All values below are estimates from a machine-learned model of what the named method would give, not calculations or measurements. Some random noise has been added.

Q: What is the ML-estimated HSE06 association energy (energy released on pairing, with all species neutral) for an interstitial Cu atom and an extra C atom between lattice sites side by side in GaN (P63mc)? A: about 2.2 eV.
At the ML-estimated r2SCAN level, the interface segregation energy (lowest-energy interface site minus semiconductor bulk site) for the Mo3Ge/Ge(110) heterointerface hosting the Cl_i defect (remark: an idealized interface) is -2.3 eV.
Here the segregation energy (energy change on moving the dopant from inside the semiconductor to its most stable interface site) for Fe at an interstitial site at the SiGe(110) face beneath a layer of PtGa2 (remark: an idealized interface) is given by ML-estimated r2SCAN as about -2.3 eV.
Applied to the Hf interstitial next to the Cu interstitial in SiGe (remark: all defects neutral), ML-estimated HSE06 gives the defect-pair binding energy as 0.62 eV.
If you need the binding energy (cost of moving the two defects far apart, all species neutral) for the B_i defect as a nearest neighbour of La on a host lattice site in Ge, ML-estimated HSE06 gives 2.52 eV.
In the ML-estimated r2SCAN description of W(110) on N-ended TaN(10-12) (tungsten carbide structure) with 2.3e14 S atoms per square centimetre between them (remark: not checked against measurements), the work of adhesion (energy per area to part the interface into relaxed surfaces, leaving the impurity where the energy is lower) is 2.26 J/m2.
Estimated work of separation (relaxed, with the impurity staying on whichever surface gives the lower energy) for the RuAl(110)/rhombohedral perovskite-type LaAlO3(10-14) interface with 6.2 atoms of O per square nanometre (remark: not checked against measurements) (ML-estimated r2SCAN): 1.77 J/m².
The ML-estimated r2SCAN result for the segregation energy (minimum dopant energy over interface sites minus its energy within the semiconductor) of one P atom in place of a host Si atom at the interface between Pt and SiGe(001) (remark: an idealized interface) is about -0.9 eV.
Our ML-estimated HSE06 estimate of the pair binding energy (neutral charge states, negative if unbound) for a defect pair in monolayer WS2 with substitutional P on the S site next to an adsorbed Hf atom is 1.8 eV.
Going by ML-estimated r2SCAN, the dopant segregation energy for the NiGe/Ge(001) interface with the F interstitial (remark: an idealized interface) should be about -0.8 eV.
This section concerns P occupying one O site as a nearest neighbour of interstitial Mn in bixbyite Sc2O3, whose defect-pair binding energy (all species neutral, positive for attraction) in ML-estimated HSE06 is 3.5 eV.
